Within ML-r²SCAN+D4, the CaSiN2(010) surface (Pna21) is found to have a surface formation energy of 1.7 J m⁻². Within ML-r2SCAN, a (103) slab of barium calcium nickel arsenide (Ba2Ca4Ni3As6) (P4mm) is found to have a work function of 3.4 eV.